Estimated by a model fitted to DFT

When Pm-3m CoAl(110) on P63mc CdBr2(0001) is calculated with ML-estimated r2SCAN+rVV10 (remark: this method failed a lab check: work of separation), the separation work is 0.19 J/m².

We ran ML-estimated r2SCAN+rVV10 on YGe(111)/SrF2(111) (remark: this method failed a lab check: work of separation) and found that its separation work is 0.76 J/m².

We ran ML-estimated r2SCAN+rVV10 on Re(0001)/S-terminated 211 MAX-structured Ti2SC(0001) (remark: this method has passed no lab check, and failed one on pairs that react) and found that its ideal work of separation (W_sep) is 2.73 J/m².

When Cr2AlC(10-10)/InN(11-20) is calculated with ML-estimated r2SCAN+rVV10 (remark: this method failed a lab check: work of separation), the separation work is 1.79 J/m².

We ran ML-estimated r2SCAN+rVV10 on TbHg(100)/V2GaC(0001) and found that its separation work is 3.51 J/m².

When Ru(0001)/Al2Ge2O7(110) is calculated with ML-estimated r2SCAN+rVV10 (remark: this method failed a lab check: work of separation), the separation work is 1.16 J/m².

We ran ML-estimated r2SCAN+rVV10 on P4/mmm MnAl(201) on P-43m Cu3TaSe4(110) (remark: this method failed a lab check: work of separation) and found that its separation work is 1.47 J/m².

When InGaN2(100) [wurtzite (11-20)]/MgGeAs2(100) is calculated with ML-estimated r2SCAN+rVV10, the separation work is 1.78 J/m².